BaFe2GeSe6 (P1, No. 1) | ML-r2SCAN+rVV10 | ΔHf -0.78 eV atom⁻¹
amorphous Si78N13H9 at 2.172 g/cm³ | ML-DFT-r2SCAN (remark: a learned potential made the glass) | static relative permittivity εr 14.3
HfTe2/GeS monolayer | ML-r2SCAN+rVV10 | ideal work of separation (unrelaxed) 0.27 J/m²
V3(O2)Cl13 (Pnma) | ML-r2SCAN+U+rVV10 | shear modulus 5.6 GPa
Al2Pd5Sb (Pbam, No. 55) | ML-DFT-r2SCAN | incompressibility 154 GPa
Ba3LaScS6 (R-3c) | ML-r2SCAN+rVV10 | ΔHf -2.46 eV atom⁻¹
Cs3K2H5 (C2/m, No. 12) | ML-r2SCAN+rVV10 | ΔHf -0.28 eV atom⁻¹
Fe4N (100)/TiAl3 (001) interface | ML-r2SCAN+rVV10 (remark: this method failed a lab check) | work per unit area to separate the interface into two free surfaces 4.36 J/m²